Output of a DFT surrogate for known or invented materials (not simulated directly)

| crystal | space group | method | 589 nm refractive index |
|---|---|---|---|
| CaK6Cl8 | Fm-3m, No. 225 | ML-r²SCAN+rVV10 shifted to the HSE06 gap | 1.55 |
| C4H12BRbO12Sr | P1, No. 1 | ML-r²SCAN+rVV10 shifted to the HSE06 gap | 1.56 |
| Al3AgAs2S2 | P-4m2, No. 115 | ML-r²SCAN+rVV10 shifted to the HSE06 gap | 2.76 |
| AgBeO(AsO4) | Pnnm | ML-r²SCAN shifted to the HSE06 gap | 2.39 |